Machine-learning estimates, not calculations

## 4H-SiC, P on the Si sublattice next to Sb on the C sublattice
estimated HSE06 results
remark: shallow levels aren't counted
ε(+2/0) referenced to the valence band edge: 2.64 eV

## monoclinic HfO2 [P21/c], vacancy of O next to interstitial vanadium (V, which isn't a vacancy)
ML-HSE06 results
remark: shallow levels aren't counted
transition level ε(0/1−) measured from the VBM: 4.77 eV

## Al2O3 [C2/m], Mo migration by the interstitial mechanism, θ-phase, charge +3
ML-HSE06 results
migration barrier: 1.65 eV